Task: estimate the ML-r2SCAN meta-GGA result for a film of largely disordered LaMg on a-ZrO2, with 7 interfacial O atoms per nm² (remark: a learned potential made the glass; this method failed a lab check).
Answer: effective gate work function φm,eff 3.47 eV

Task: estimate the ML-r2SCAN+rVV10 result for amorphous Pt36Ba36Nb28 oxide (remark: a learned potential made the glass).
Answer: mass density 6.02 g cm⁻³

Task: estimate the ML-r2SCAN+rVV10 result for amorphous Si49Ge26Te25 (remark: a learned potential made the glass).
Answer: Young's modulus 60 GPa

Q: What does ML-r2SCAN+rVV10 give for SnZn3MnSe4S (P4/mmm) (remark: without LO-TO splitting)?
A: The highest Γ-point phonon frequency is 281 cm-1.

Task: estimate the ML-HSE06 hybrid DFT result for MgHg2S3 (Imm2).
Answer: predicted E_gap 1.55 eV

Task: estimate the ML-HSE06 hybrid DFT result for KUO5Y (C2/m).
Answer: ε∞ 3.46

Q: What does an ML model of a dielectric-dependent hybrid + spin-orbit coupling give for a β-AlGaO3/β-Ga1.25Al0.75O3 heterostructure grown on β-Al0.5In0.25Ga1.25O3(001) (remark: this method failed a lab check)?
A: The band offset VBM(β-AlGaO3) − VBM(β-Al0.75Ga1.25O3) is -0.05 eV.

Task: estimate the ML-r2SCAN meta-GGA result for Mo5Si3 on an InP(110) substrate.
Answer: interface energy E_int 1.44 J/m²